Estimated by a model fitted to DFT

We ran surrogate r²SCAN+rVV10 on Ni3Sn4(20-1)/PtSn(10-11) and found that its work of interfacial separation is 2.33 J/m^2.
When Ac(111)/Pt(111) is calculated with surrogate r²SCAN+rVV10, the work of interfacial separation is 4.24 J/m^2.
When P6/mmm LaZn5(10-10) on Cmcm LaRh(010) is calculated with surrogate r²SCAN+rVV10, the work of interfacial separation is 2.15 J/m^2.
We ran surrogate r²SCAN+rVV10 on Im-3m Na(111) on I41md TaP(101) and found that its work of interfacial separation is 1.73 J/m^2.
We ran surrogate r²SCAN+rVV10 on ZrN(100)/SrSi6N8(100) (remark: this method failed a lab check: work of separation) and found that its work of interfacial separation is 2.63 J/m^2.
We ran surrogate r²SCAN+rVV10 on HfB12(110)/FeNi(001) and found that its work of interfacial separation is 5.78 J/m^2.
We ran surrogate r²SCAN+rVV10 on TiSi2(001) [Fddd]/HfRu(110) and found that its work of interfacial separation is 3.89 J/m^2.
We ran surrogate r²SCAN+rVV10 on SrPd2(110)/LaCuO3(11-20) and found that its work of interfacial separation is 2.56 J/m^2.